Machine-learning estimates for possibly hypothetical materials

Formula & Symmetry & System & Functional & Remark & Result \\
\hline
amorphous Al52Sc41As7 oxide & - & - & an ML model of a learned potential & - & density 3.42 g/cm3 \\
CoCsO$_{8}$Se$_{2}$ & P$\bar{1}$, no. 2 & - & ML-r²SCAN+U & - & CBM effective mass 13.3 m_e \\
a-Sn$_{0.6}$Nb$_{0.4}$O$_{2.2}$/GaN heterojunction & - & - & ML-r²SCAN with hybrid band edges & a learned potential made the glass; this method failed a lab check & conduction-edge offset (barrier for electrons) 0.00 eV \\
Cu$_{2}$F$_{12}$Fr$_{2}$MgNa$_{2}$ & P2$_{1}$2$_{1}$2, no. 18 & - & ML-HSE06 with spin-orbit coupling where it matters & - & CBM effective mass 12.2 m_e \\
Ag$_{2}$La$_{3}$Zn & P4/mmm, no. 123 & - & ML-r2SCAN & - & predicted bandgap energy 0.00 eV \\
Na(110) on InTaO4(−111) (wolframite structure) & - & - & ML-r²SCAN+rVV10 with HSE06 band edges & - & electron injection barrier 1.23 eV \\
monolayer WS2 on RhTe2 & - & - & ML-r²SCAN+rVV10 with HSE06 band edges & this method failed a lab check & electron injection barrier 1.12 eV \\
BBaCuGdO$_{5}$ & P4bm, no. 100 & (1 1 0) surface plane & ML-RPBE & - & RPBE adsorption energy of CO -0.78 eV \\